Surrogate-model predictions

monoclinic HfO2 [P21/c], Y on Hf's site next to interstitial Ni by ML-predicted HSE06 hybrid DFT → binding energy E<sub>b</sub> (energy released on pairing) for (Y<sub>Hf</sub>-Ni<sub>i</sub>) (q = 0) from Y<sub>Hf</sub> (q = -1) + Ni<sub>i</sub> (q = +1) 0.44 eV